Formula, Symmetry, System, Theory, Remark, Result
InLi2Se2, I4/mmm, (105) surface, ML-r2SCAN+rVV10, -, WF 4.26 eV
(20-21)-oriented Ni3AlGa2 surface, No. 191, -, ML-r²SCAN, -, surface energy 1.71 J/m²
HfNi2Ga on a H-terminated diamond(001) substrate, -, -, ML-r²SCAN, -, interfacial energy γ 1.68 J/m²
"a-SiTeON (26.9 at.% Si, 10 at.% Te, 41.6 at.% O and 21.5 at.% N)", -, -, ML-r2SCAN+rVV10, a learned potential made the glass, material density 3.52 g/cm³